This document contains no calculations or measurements, only machine-learned estimates of what each named method would give. Some random noise has been added.

At the ML-predicted hybrid DFT (HSE06) level, the Eb (energy released on pairing) for neutral defects for interstitial Ag next to interstitial Zn in wurtzite ZnO (P63mc) is 0.78 eV.
The predicted binding energy E_b (positive if bound) for neutral pair from neutral constituents for substitutional Cd on the Ga site neighboring substitutional In on the Ga site (CdGa–InGa) in beta-Ga2O3, using ML-predicted hybrid DFT (HSE06), is about 0.7 eV.
Question: For the Sb–Ti complex (Sb_O–Ti_i) in theta-Al2O3, what is the E_bind (positive if bound) for neutral defects in ML-predicted hybrid DFT (HSE06)? Answer: 4.09 eV.
With exchange and correlation described by ML-predicted hybrid DFT (HSE06), the pair binding energy for neutral pair from neutral constituents (positive = bound) for Ru replacing Zr adjacent to vanadium in an interstitial position in zircon-type ZrSiO4 is about 7.9 eV.
Our ML-predicted hybrid DFT (HSE06) estimate of the binding energy of the complex (energy cost of separating the pair) for neutral defects for the Ba_Sn-Fᵢ associate in cassiterite (SnO₂) is 1.3 eV.
The binding energy (positive if they attract) (between neutral defects) for the (N_i–Al_i) defect complex in calcium fluoride (Fm-3m), according to ML-predicted hybrid DFT (HSE06), is 5.9 eV.
The binding energy of the complex (neutral pair from neutral constituents, isolated defects minus complex) for the Ge_Hf-La_Hf complex in HfSiO4 (hafnium orthosilicate) (I41/amd), according to ML-predicted hybrid DFT (HSE06), is 1.0 eV.
Going by ML-predicted hybrid DFT (HSE06), the pairing energy (energy released on pairing) for neutral defects for the Re_{Be}–S_{O} complex in bromellite (BeO) should be about 0.81 eV.
The ML-predicted hybrid DFT (HSE06) prediction for the pairing energy (isolated neutral defects minus neutral pair, positive if bound) of a single B adatom and an adsorbed Fe atom in adjacent positions in the ML MoS$_2$ lattice is about 2.1 eV.
The table lists the ML-predicted hybrid DFT (HSE06) complex binding energy (isolated defects minus complex) for neutral defects for the oxygen-molybdenum pair ($\mathrm{O_{i}}$–$\mathrm{Mo_{i}}$) in zinc-blende GaP as 1.6 eV.
If ML-predicted hybrid DFT (HSE06) is used for Br on As's site next to interstitial W in cubic BAs (F-43m), the resulting binding energy (positive if they attract) (between neutral defects) is 1.3 eV.
When Sb on C's site next to Sn on Si's site in 4H-SiC (P63mc) is treated with ML-predicted hybrid DFT (HSE06), the binding energy for neutral defects (isolated defects minus complex) is about 0.3 eV.
The value we adopt for the ML-predicted hybrid DFT (HSE06) complex binding energy for neutral pair from neutral constituents (positive if bound) of Cu on La's site next to interstitial Zr in hexagonal La2O3 (P-3m1) is about 7.1 eV.
ML-predicted hybrid DFT (HSE06) puts the pair dissociation energy (energy needed to split the neutral pair into isolated neutral defects) for an extra Ta atom on the monolayer and Ca at a site normally held by Mo side by side in ML MoS$_2$ at 5.0 eV.
Evaluating the binding energy (neutral pair from neutral constituents, positive if bound) for the complex formed by Nb at an interstitial site and a native F interstitial in fluorite CaF$_2$ with ML-predicted hybrid DFT (HSE06) gives 6.56 eV.
